These calculated values have been blurred a little, so none is exact

crystal  system  theory  remark  result
4H-SiC  defect pair of a sulfur substitutional on carbon and a sulfur substitutional on carbon (S_{C}–S_{C})  approximate hybrid DFT (HSE06)  -  binding energy (positive if they attract) (S_C(+1) + S_C(+1) → S_C–S_C(+2)) -0.34 eV
monoclinic HfO2  defect pair of a tungsten substitutional on hafnium and a carbon substitutional on oxygen (W_{Hf}–C_{O})  approximate hybrid DFT (HSE06)  the host may rearrange around C_O–W_Hf(+8); C_O–W_Hf(+8) may not be converged; the host may rearrange around C_O–W_Hf(+7); C_O–W_Hf(+7) may not be converged; C_O–W_Hf can rearrange into a lower defect  transition level below conduction band (+8/+7) 4.5 eV